## Nb₃O₁₀Sr₂Tl [P4/mmm]
ML-r2SCAN+U results
estimated band gap: 1.94 eV

## AlAs₀.₃₁₂₅P₀.₆₈₇₅–In₀.₀₆₂₅Al₀.₃₁₂₅Ga₀.₆₂₅P heterointerface grown on AlAs₀.₃₁₂₅P₀.₆₈₇₅(001)
ML-HSE06 + SOC results
remark: this method failed a lab check
electron barrier from the first layer into the second: 0.28 eV

## B₂Cu₂O₃Te [C2]
ML-HSE06 results
formation energy: -1.22 eV/atom

## BrCe₄Cl₆F₂I [P312]
ML-r2SCAN+U+rVV10 results
electron effective mass: 36 m_e

## AcAg3Ga2 [C2/m]
ML-r²SCAN results
estimated band gap: 0.00 eV

## ZnO (0001)A on Cu₂O (110)
ML-r2SCAN+rVV10 results
remark: this method failed a lab check
work of separation: 1.88 J/m²

## ClGaMgS₂ [R3m], (112̄0) face
ML-r2SCAN+rVV10 results
surface energy: 0.63 J/m2

## glassy Al₀.₅₃Hf₀.₂₄Zr₀.₂₃Ox
ML-r²SCAN results
remark: a learned potential made the glass
static dielectric constant: 14.7

## AgBa₂O₆Te [Imm2]
ML-PBEsol results
bulk modulus: 97 GPa

## largely disordered La₃Ru/ZrO₂
ML-r²SCAN results
remark: a learned potential made the glass
unrelaxed work of separation: 4.20 J/m²

## B₃H₁₂In [Fm3̄c]
ML-HSE06 results
estimated band gap: 5.73 eV

## Pm-3m BaMoO3(100) on I-42d CuAlS2(101)
ML-r2SCAN+rVV10 with HSE06 band edges results
remark: this method failed a lab check
electron barrier: 1.52 eV

## InSe (0001) [P6₃/mmc] on CsICl₂ (011̄2)
ML-r2SCAN+rVV10 results
remark: this method failed a lab check
work of separation: 0.16 J/m²

## CoHf₂In [C2/m]
ML-r2SCAN+rVV10 results
estimated band gap: 0.00 eV

## BGa₃Sb₄ [Pmn2₁]
ML-HSE06 results
formation energy: -0.06 eV/atom

## Sn₄Te₅ [P3̄m1]
ML-HSE06 results
estimated band gap: 0.00 eV

## crystalline V₃Mo/HfO₂, with 4.5 interfacial O atoms per nm²
ML-r²SCAN results
remark: a learned potential made the glass; this method failed a lab check
effective work function: 3.94 eV

## W (110) on a V-terminated VB₂ (0001) (aluminium diboride structure) substrate
ML-r2SCAN+rVV10 results
remark: this method failed a lab check
work of separation: 6.18 J/m²

## GaP–Al₀.₅₆₂₅Ga₀.₄₃₇₅As heterointerface grown on GaAs(001)
ML-HSE06 + SOC results
remark: this method failed a lab check
electron barrier from the first layer into the second: 0.31 eV

## KNbO₆Sc₂ [R3̄]
ML-PBE0 results
remark: without LO-TO splitting
highest zone-center phonon: 733 cm-1

## cobalt(III) oxyhydroxide [R3̄m]
ML-r2SCAN+U results
remark: without LO-TO splitting
highest zone-center phonon: 2075 cm-1

## CaMg₇Se₈ [P4̄m2]
ML-r²SCAN results
formation energy: -1.52 eV/atom

## Rb2MgZn2Sn2H12 [R-3m]
ML-r²SCAN results
shear modulus: 7.8 GPa

## F₈MoPb₂V [C2/m]
ML-r2SCAN+U results
remark: without LO-TO splitting
highest zone-center phonon: 505 cm-1

## O₆Sc₂SnTi [P3̄c1]
ML-r2SCAN+rVV10 results
bulk modulus: 105 GPa

## monolayer BiOBr on VTe2
ML-r2SCAN+rVV10 results
unrelaxed work of separation: 0.23 J/m²

## K₀.₅Ag₀.₅SbO₃–Ba₀.₅Ca₀.₅Hf₀.₇₅Ti₀.₂₅O₃ heterointerface grown on Sr₀.₅Pb₀.₅SnO₃(001)
an ML model of a dielectric-dependent hybrid + SOC results
remark: this method failed a lab check
electron barrier from the first layer into the second: 2.91 eV

## potassium indium double tungstate [P3̄m1], (011̄1) face
ML-r²SCAN results
ionization potential: 7.60 eV

## Sr₂SnS₄ (010) on Rb₂Se₃ (010), fit 2
ML-r2SCAN+rVV10 results
remark: this method failed a lab check
work of separation: 0.59 J/m²

## glassy Ga–Te–Se (32 at.% Ga, 37 at.% Te and 31 at.% Se)
ML-r2SCAN+rVV10 results
remark: a learned potential made the glass
formation energy: -0.33 eV/atom

## glassy silicon tantalum oxynitride (Si₀.₆₅Ta₀.₃₅O₁.₃₇₄N₀.₅₃₄)
ML-HSE06 results
remark: a learned potential made the glass
estimated gap with tail states: 3.38 eV

## Suzuki phase CdCl₈Na₆, aluminum-on-cadmium substitution
ML-r2SCAN with HSE06 band edges results
remark: further charges may be stable
transition level above valence band (0/-1): 4.84 eV